{"compound": "CaTiPd6", "space_group": "P4/mmm", "system": "(102) surface", "method": "ML-r2SCAN meta-GGA", "surface energy per unit area [J/m^2]": 1.49}
{"compound": "monolayer phosphorene on CoSi2(110)", "method": "ML-r²SCAN+rVV10 with HSE06 band edges", "remark": "this method failed a lab check", "n-type Schottky barrier height [eV]": 0.58}
{"compound": "monoclinic Ta4Be3Al3Zn2 intermetallic", "space_group": "#10", "method": "ML-r2SCAN meta-GGA", "ΔHf [eV per atom]": -0.26}
{"compound": "rhombohedral calcium magnesium dicarbonate", "space_group": "#148", "system": "Sc substituting for Mg, at the chemical potential limit most favorable to the defect", "method": "ML-r²SCAN with HSE06 band edges", "remark": "further charges may be stable", "E_form (EF at midgap) [eV]": 0.49}
{"compound": "BaRaV2Ga2O8", "space_group": "P-4m2", "system": "at 300 K", "method": "ML-r²SCAN+U", "κ_lat without phonon-isotope scattering [W/(m·K)]": 2.86}
{"compound": "tetragonal Rb2KTcO4 (rubidium potassium technetium oxide)", "space_group": "#82", "system": "(101) slab, from the bulk band edges", "method": "ML-HSE06 hybrid DFT", "VBM depth below vacuum [eV]": 2.79}
{"compound": "a-SnO2-In2O3-Ga2O3-Al2O3 (molar ratio 58.2:23.4:9.9:8.5)", "method": "ML-r²SCAN+rVV10", "remark": "a learned potential made the glass", "E [GPa]": 122}
{"compound": "tetragonal NbZn4 intermetallic", "space_group": "#84", "method": "ML-r2SCAN meta-GGA", "unscreened plasma frequency [eV]": 3.87}
{"compound": "a-ZnO-ZrO2-In2O3 (molar ratio 69.9:20.8:9.3)", "method": "ML-r2SCAN meta-GGA", "remark": "a learned potential made the glass", "ε(0)": 16.1}
{"compound": "1L tin diselenide on a bismuth(01-12) electrode", "method": "ML-r²SCAN+rVV10", "unrelaxed work of separation W_sep [J/m^2]": 0.41}
{"compound": "Pm-3m Ca3SnO(100) covered by Fm-3m gold(100)", "method": "ML-r²SCAN+rVV10", "remark": "this method failed a lab check", "work of separation per unit area [J/m^2]": 1.90}
{"compound": "orthorhombic BiGaTe3 (bismuth gallium telluride)", "space_group": "#36", "method": "ML-r²SCAN+rVV10", "shear modulus μ [GPa]": 12.7}
{"compound": "cubic BaPd2PbF8 (barium palladium lead fluoride)", "space_group": "#218", "method": "ML-HSE06 hybrid DFT", "optical dielectric constant": 3.22}
{"compound": "1L α-In2Se3 (tetrahedral indium down) on a nickel(111) electrode", "method": "ML-r²SCAN+rVV10 with HSE06 band edges", "remark": "this method failed a lab check", "n-type Schottky barrier height [eV]": 0.25}
{"compound": "monoclinic NaCu3Ti2O6 (sodium copper titanium oxide)", "space_group": "#12", "system": "(11-1) slab, from the bulk band edges", "method": "ML-HSE06 hybrid DFT", "VBM depth below vacuum [eV]": 5.21}
{"compound": "tetragonal cadmium silicon diarsenide", "space_group": "#122", "system": "Cd_i migration, ion charge: 2, path: the easiest", "method": "ML-r²SCAN on a learned potential's paths", "migration energy [eV]": 0.20}
{"compound": "tetragonal Al1 Ga4 La2 Lu1 O12", "space_group": "#142", "method": "ML-HSE06 hybrid DFT", "estimated band gap Eg [eV]": 5.08}
{"compound": "Fm-3m cesium hexachloroplumbate(IV) (110) on top of I-42d copper indium diselenide (110)", "method": "ML-r²SCAN+rVV10 with HSE06 band edges", "valence band lineup (Cs2PbCl6 measured from CuInSe2) [eV]": -1.95}
{"compound": "olivine-structured beryllium aluminate (101) covered by nickel(001)", "method": "ML-r²SCAN+rVV10 with HSE06 band edges", "n-type Schottky barrier height [eV]": 4.55}
{"compound": "a-Si0.82B0.18O0.76N0.76", "method": "ML-r²SCAN with HSE06's shift", "remark": "a learned potential made the glass; this method failed a lab check", "estimated Tauc-plot optical bandgap [eV]": 5.05}
{"compound": "a-Al2O3-TiO2 (molar ratio 66.7:33.3)", "method": "ML-r²SCAN+rVV10", "remark": "a learned potential made the glass", "gravimetric density [g cm⁻³]": 3.36}
{"compound": "Zn0.5625Cd0.4375S0.4375Se0.5625/In0.125Al0.875As on AlAs0.875Sb0.125(001)", "method": "ML-HSE06 + SOC", "remark": "this method failed a lab check", "valence band lineup (Zn0.5625Cd0.4375S0.4375Se0.5625 measured from In0.125Al0.875As) [eV]": -0.71}
{"compound": "monoclinic BiAu3O6 (bismuth gold oxide)", "space_group": "#12", "method": "ML-r2SCAN meta-GGA", "me* [m₀]": 0.89}
{"compound": "orthorhombic Ni1 S3 Te1 Tl1", "space_group": "#62", "system": "(100) slab", "method": "ML-r2SCAN meta-GGA", "VBM depth below vacuum [eV]": 4.93}
{"compound": "monolayer BiOCl on PdBi2", "method": "ML-r²SCAN+rVV10 with HSE06 band edges", "remark": "this method failed a lab check", "n-type Schottky barrier height [eV]": -0.34}
{"compound": "monoclinic La2Bi2O (lanthanum bismuth oxide)", "space_group": "#12", "method": "ML-r²SCAN+rVV10", "estimated band gap Eg [eV]": 0.00}
{"compound": "orthorhombic Gd5Y3O12 (gadolinium yttrium oxide)", "space_group": "#24", "system": "Fe substituting for Y", "method": "ML-DD-RSH-CAM", "remark": "further charges may be stable", "(+/0) thermodynamic transition level above the valence band edge [eV]": 1.36}
{"compound": "gold diantimonide/β-Ga2O3(100)", "method": "ML-r²SCAN with HSE06 band edges", "remark": "this method failed a lab check", "n-type Schottky barrier height [eV]": 0.82}
{"compound": "P4/mmm platinum manganese (110)/P63/mmc gallium selenide (0001), fit 2", "method": "ML-r²SCAN+rVV10 with HSE06 band edges", "remark": "this method failed a lab check", "n-type Schottky barrier height [eV]": 0.48}
{"compound": "monoclinic BaPd2As2 (barium palladium arsenide)", "space_group": "#11", "system": "neutral As-site vacancy, As-rich conditions", "method": "ML-r2SCAN meta-GGA", "formation enthalpy [eV]": 1.53}
{"compound": "trigonal GaHfN2 (gallium hafnium nitride)", "space_group": "#156", "method": "ML-r2SCAN meta-GGA", "ΔHf [eV per atom]": -1.10}
{"compound": "Fm-3m neodymium monotelluride (100)/P4/nbm BaAl2Te4(100)", "method": "ML-r²SCAN+rVV10 with HSE06 band edges", "remark": "this method failed a lab check; 4f levels left out", "n-type Schottky barrier height [eV]": -0.01}